Estimates from a network trained on simulations for possibly hypothetical materials (not simulated directly).

Calculations on a-SiO2/(Sr,Tm)O_x/a-HfO2 (interlayer with Sr:Tm = 50:50 and 10.9×10¹⁴ cations cm⁻²) with ML-DFT-r2SCAN (remark: a learned potential made the glass; this method failed a lab check; the HfO2 is largely crystalline) yield a threshold shift of -0.756 V.